- amorphous Ta₄₁Te₂₉Se₃₀: ML-r2SCAN (remark: a learned potential made the glass) ε(0) 18.5
- amorphous Ge₄₈Te₉Se₄₃: ML-r2SCAN (remark: a learned potential made the glass) ε(0) 21.7
- amorphous 42.4SnO₂·40ZnO·17.6Ga₂O₃: ML-r2SCAN (remark: a learned potential made the glass) ε(0) 13.7
- amorphous 52P₂O₅·48Nb₂O₅: ML-r2SCAN (remark: a learned potential made the glass) ε(0) 12.8